Surrogate-model predictions

Compound & Functional & Remark & Result \\
\hline
ScB$_2$(10$\bar{1}$1)/ZrS$_3$(001) & ML-estimated r2SCAN+rVV10 & this method failed a lab check: work of separation & ideal work of separation (W$_{sep}$) 1.83 J m⁻² \\
Lu$_2$Ti$_2$O$_7$(100)/K$_2$SnCl$_6$(100) & ML-estimated r2SCAN+rVV10 & - & ideal work of separation (W$_{sep}$) 0.76 J m⁻² \\
LuPd(110)/cubic TaN(100) & ML-estimated r2SCAN+rVV10 & - & ideal work of separation (W$_{sep}$) 2.01 J m⁻² \\
film of Ba(110) on Ga-terminated Ti$_2$GaC(0001) (211 MAX structure) & ML-estimated r2SCAN+rVV10 & this method has passed no lab check, and failed one on pairs that react & separation work 1.87 J m⁻² \\
Pm-3m LaPb3(100) on P63/mmc V2AlC(0001) & ML-estimated r2SCAN+rVV10 & - & ideal work of separation (W$_{sep}$) 2.91 J m⁻² \\
P42/mnm SnO2(100) on Fm-3m TbN(100) & ML-estimated r2SCAN+rVV10 & - & ideal work of separation (W$_{sep}$) 1.53 J m⁻² \\
I4/mmm MoSi2(001) on F-43m LiZnN(100) & ML-estimated r2SCAN+rVV10 & this method failed a lab check: work of separation & ideal work of separation (W$_{sep}$) 1.64 J m⁻² \\
Cu$_3$Au(110)/AlInAs$_2$(100) [zincblende (110)] & ML-estimated r2SCAN+rVV10 & this method failed a lab check: work of separation & ideal work of separation (W$_{sep}$) 1.67 J m⁻² \\
Hf$_2$Ge(101)/Au(100) & ML-estimated r2SCAN+rVV10 & - & ideal work of separation (W$_{sep}$) 3.3 J m⁻² \\
P4/mmm TiAlN2(001) [rock salt (100)] on R3m CsGeI3(11-20) & ML-estimated r2SCAN+rVV10 & this method failed a lab check: work of separation & ideal work of separation (W$_{sep}$) 0.6 J m⁻² \\
film of Ni(001) on NiSi$_2$(110) (fluorite structure) & ML-estimated r2SCAN+rVV10 & this method has passed no lab check, and failed one on pairs that react & separation work 4.22 J m⁻² \\
Pm-3m VRh3(100) on Pa-3 SrN2O6(110) & ML-estimated r2SCAN+rVV10 & this method failed a lab check: work of separation & ideal work of separation (W$_{sep}$) 1.62 J m⁻² \\